# Estimates from a network trained on simulations for materials that may not exist

ML-r2SCAN, quasi-harmonic to first order predicts that Rb$_{2}$SbO(OH)$_{5}$ (No. 2) has an α$_{V}$/3 at room temperature (r2SCAN) of 25.8 ppm/°C.